{"formula": "Pmmn Cu3Al(100) on P63/mmc Al5C3N(0001)", "xc": "ML-r²SCAN+rVV10", "remark": "this method failed a lab check", "interfacial work of separation [J/m2]": 1.2}
{"formula": "LaY2Co3S9", "sg": "P222", "xc": "ML-HSE06", "estimated band gap [eV]": 0.9}
{"formula": "bilayer ZrTiTe4", "xc": "ML-r²SCAN+rVV10", "remark": "this method failed a lab check", "work of adhesion [J/m2]": 0.34}
{"formula": "1L-MoS2 with a Zn0.6Sc0.4O1.2 overlayer", "xc": "ML-r²SCAN with hybrid band edges", "remark": "a learned potential made the glass; this method failed a lab check", "conduction band offset (CBO, the insulator relative to the semiconductor) [eV]": 1.7}
{"formula": "trigonal GaAsO4(0001)/cubic BeS(111)A, fit 2", "xc": "ML-r²SCAN+rVV10", "remark": "this method failed a lab check", "interfacial work of separation [J/m2]": 1.9}
{"formula": "CaMg7Zn16Sb8As8", "sg": "C2/m", "case": "(001) surface, from the bulk band edges", "xc": "ML-HSE06", "ionisation energy [eV]": 4.3}
{"formula": "amorphous 48.7TiO2-47.7HfO2-3.6Al2O3 (mol%)", "xc": "ML-r²SCAN with HSE06's shift", "remark": "a learned potential made the glass; this method failed a lab check", "estimated optical gap E_opt from Tauc extrapolation [eV]": 4.2}
{"formula": "I41md NbAs(101) on I-4 Cu2ZnGeTe4(001)", "xc": "ML-r²SCAN+rVV10 with HSE06 band edges", "remark": "this method failed a lab check", "ΦBn [eV]": 0.1}
{"formula": "Ag2ZnGeS4", "sg": "I-4", "xc": "ML-r²SCAN+rVV10", "remark": "without LO-TO splitting", "top zone-centre optical mode [1/cm]": 377}
{"formula": "Cu6SnNi (001) surface", "sg": "Pmm2", "xc": "an ML model of the study of adsorption in HSE06+D4 (starting from r²SCAN's structures)", "H adsorption energy (HSE06+D4) [eV]": -0.5}
{"formula": "Mg3Al2P4", "sg": "Pnnm", "xc": "ML-r²SCAN+rVV10", "mh* [m_e]": 0.6}
{"formula": "NiMg5O6", "sg": "C2/m", "xc": "ML-r²SCAN", "CBM effective mass [m_e]": 15}
{"formula": "amorphous In39Se61", "xc": "ML-r²SCAN with HSE06's shift", "remark": "a learned potential made the glass; this method failed a lab check", "estimated optical gap E_opt from Tauc extrapolation [eV]": 1.3}
{"formula": "crystalline VC on amorphous ZrO2 with 2 O/nm² between them", "xc": "ML-r²SCAN", "remark": "a learned potential made the glass", "work of separation with slabs frozen at the interface geometry [J/m2]": 3.3}
{"formula": "monoclinic LaVO4(010)/hexagonal WSe2(0001) heterostructure", "xc": "ML-r²SCAN+rVV10 with HSE06 band edges", "valence band offset Ev(film) − Ev(substrate) [eV]": -3.1}
{"formula": "amorphous Si85Cu15 oxynitride with 8% N", "xc": "ML-r²SCAN+rVV10", "remark": "a learned potential made the glass", "per-atom formation energy [eV per atom]": -2.6}